Estimates from a network trained on simulations for possibly hypothetical materials:

- triclinic WPb6Al2LuYO15 (P-1): ML-hybrid DFT (HSE06) predicted electronic band gap 3.00 eV
- GaNbWO6 (P21/c): ML-DD-RSH-CAM with spin-orbit coupling predicted electronic band gap 1.98 eV
- rhombohedral Sb2GeS4 (R-3m): ML-HSE06+D3 predicted electronic band gap 0.74 eV
- orthorhombic CaRuSiO5H (P212121): ML-hybrid DFT (HSE06) predicted electronic band gap 2.58 eV
- rhombohedral ScKO2 (R-3m): ML-DD-RSH-CAM with spin-orbit coupling predicted electronic band gap 7.18 eV
- monoclinic SnBaS2 (P21/c): ML-hybrid DFT (HSE06) predicted electronic band gap 2.19 eV
- orthorhombic BiTiBa2Sb (Pmmn): ML-hybrid DFT (HSE06) predicted electronic band gap 0.04 eV
- triclinic Sc3La13O24 (P1): ML-hybrid DFT (HSE06) predicted electronic band gap 5.01 eV
- monoclinic C3H8CuN2O4 (Cc): ML-hybrid DFT (HSE06) predicted electronic band gap 4.14 eV
- rhombohedral NbNiN2 (R-3m): ML-hybrid DFT (HSE06) predicted electronic band gap 0.00 eV
- triclinic GaRaNaO3 (P-1): ML-hybrid DFT (HSE06) predicted electronic band gap 4.34 eV
- MnTaS4 (C2/m): ML-hybrid DFT (HSE06) predicted electronic band gap 0.00 eV
- triclinic TiFr2SO6 (P1): ML-hybrid DFT (HSE06) predicted electronic band gap 4.88 eV
- monoclinic CrLaO4Cl (P21/c): ML-hybrid DFT (HSE06) predicted electronic band gap 3.31 eV
- rhombohedral TiMn3Sr4O12 (R-3m): ML-hybrid DFT (HSE06) predicted electronic band gap 3.14 eV
- Ba7Ca16GeBr48 (P31m): ML-hybrid DFT (HSE06) predicted electronic band gap 4.67 eV